Estimated by a model fitted to DFT

Crystal & Theory & Remark & Work of separation [J m⁻²] \\
\hline
Mg (0001) deposited on LaPO4 (010) & ML-estimated r2SCAN+rVV10 & this method failed a lab check: a work of adhesion's change between two substrates & 0.52 \\
Bi(0001) on Ta-ended Ta2N(10−11) (ε-Fe2N structure) & ML-estimated r2SCAN+rVV10 & this method has passed no lab check, and failed one on pairs that react & 2.57 \\
Fe2B (001) covered by VRh3 (110) & ML-estimated r2SCAN+rVV10 & - & 5.35 \\
AlB2-type YSi2 (10-11) covered by Al (111) & ML-estimated r2SCAN+rVV10 & - & 1.48 \\
Ti3O (0001) covered by MgB2 (10-10) & ML-estimated r2SCAN+rVV10 & - & 6.1 \\
Pm-3m ThRh3(100) on Fm-3m ScN(100) & ML-estimated r2SCAN+rVV10 & this method failed a lab check: work of separation & 2.63 \\
I4/mmm Ba2PbO4(110) on I-42d AgAlTe2(101) & ML-estimated r2SCAN+rVV10 & - & 1.59 \\
TcP3 (100) covered by SnS2 (0001) & ML-estimated r2SCAN+rVV10 & - & 0.43 \\
TiRe (110) covered by Hf (10-10) & ML-estimated r2SCAN+rVV10 & - & 4.56 \\
P21/m HfTe3(001) on Pnma ThSe2(001) & ML-estimated r2SCAN+rVV10 & this method failed a lab check: work of separation & 0.58 \\
Nb(110) on CaO(110) (rock salt structure) & ML-estimated r2SCAN+rVV10 & this method failed a lab check: a work of adhesion's change between two substrates & 1.79 \\
NbPd3 (101) covered by CuAl2 (101) & ML-estimated r2SCAN+rVV10 & - & 3.95 \\
LaRh (001) covered by CuAl2 (211) & ML-estimated r2SCAN+rVV10 & - & 2.7 \\
Pnma Ru4Si3(001) on P63/mmc Ti2GaN(0001) & ML-estimated r2SCAN+rVV10 & - & 5.12 \\
P4/mmm FeNi(001) on Ibam SiS2(110) & ML-estimated r2SCAN+rVV10 & this method failed a lab check: work of separation & 1.11 \\
rhombohedral MoS2 (0001) covered by BiTaO4 (010) & ML-estimated r2SCAN+rVV10 & - & 0.28 \\